formula, space group, system, theory, remark, result
Nb2SiO7, P2, -, ML-DFT-r2SCAN, -, modulus of elasticity in shear 70 GPa
CuHg2InSe4, I-42m, "neutral V_Se, Se-rich limit", ML-r²SCANh, -, formation enthalpy 1.68 eV
aluminum niobate (20-1) with a thorium oxysulfide (001) overlayer, -, -, ML-r²SCAN+rVV10 with HSE06 band edges, -, VBO (ThOS relative to AlNbO4) 0.15 eV
Si2SeS3, Cm, P on Si's site, ML-r²SCAN+rVV10 with HSE06 band edges, further charges may be stable, acceptor level (0/-) above E_v 2.21 eV